Learned estimates of DFT results for materials that may not exist (not first-principles results).

We ran ML-r2SCAN+U on Ca$_5$Nb$_5$O$_{14}$ (C2) and found that its incompressibility is 150 GPa.